Values estimated by a neural network for real and hypothetical materials (not calculations):

When tetragonal Cs2H4Mn (space group P42/mnm, #136) is calculated with ML-r2SCAN+rVV10, the hole mass is 15.7 m_e. When orthorhombic Br4KP (space group Cmc21, #36) is calculated with ML-r2SCAN+rVV10, the hole mass is 1.79 m_e. We ran ML-r2SCAN+rVV10 on rhombohedral RbSbSn (space group R3m, #160) and found that its hole mass is 0.316 m_e. We ran ML-r2SCAN+rVV10 on orthorhombic CrInSe3 (space group Cmc21, #36) and found that its hole mass is 0.88 m_e. We ran ML-r2SCAN+U on V7Pb2S3O26 (space group P-1) and found that its hole mass is 16.4 m_e. When rhombohedral Ac3O6W (space group R-3, #148) is calculated with ML-r2SCAN+U, the hole mass is 7.7 m_e. When AcLaBi6O12 (space group P42/mnm) is calculated with ML-r2SCAN+rVV10, the hole mass is 1.91 m_e. We ran ML-DFT (r2SCAN) on triclinic O4SbTa (space group P-1, #2) and found that its hole mass is 1.68 m_e. When monoclinic Br8Ce3K2O4Rb2 (space group P21, #4) is calculated with ML-r2SCAN+rVV10, the hole mass is 6.3 m_e. We ran ML-DFT (r2SCAN) on triclinic Bi2Cr2O9 (space group P-1, #2) and found that its hole mass is 3.3 m_e. We ran ML-r2SCAN+rVV10 on tetragonal FrMg4Sb3 (space group P4/mmm, #123) and found that its hole mass is 0.72 m_e. We ran ML-DFT (r2SCAN) on orthorhombic AgS3SnY (space group Cmcm, #63) and found that its hole mass is 0.83 m_e. When Cs2AuCl (space group P4/mmm) is calculated with ML-r2SCAN+rVV10, the hole mass is 0.65 m_e. When monoclinic Cs2S2SeSn (space group C2/m, #12) is calculated with ML-r2SCAN+rVV10, the hole mass is 2.44 m_e. When BeZnSi2As4 (space group I-4) is calculated with ML-DFT (r2SCAN), the hole mass is 0.37 m_e. We ran ML-DFT (r2SCAN) on LaCuS2 (space group Pnma) and found that its hole mass is 1.67 m_e.